# Predictions of a model fitted to DFT for real and hypothetical materials

Formula & Symmetry & Method & Remark & Result \\
\hline
SrGeCr$_{4}$Zn$_{2}$ & R-3m & ML-r2SCAN meta-GGA & - & imaginary dielectric function ε$_{2}$ (interband only) at 0.75 eV 23 \\
Sr$_{5}$Nb$_{2}$O$_{10}$ & Pc & ML-HSE06 hybrid DFT & - & sub-gap reflectivity R 0.10 \\
PbTm2Se4 & I-42d & ML-r2SCAN+rVV10 shifted to the HSE06 gap & 4f levels left out & estimated E$_{onset}$ − E$_{g}$ 0.30 eV \\
PbSb$_{4}$Te$_{4}$ & P-3m1 & ML-r2SCAN meta-GGA & - & ρ·λ 556 ×10⁻¹⁶ Ω m² \\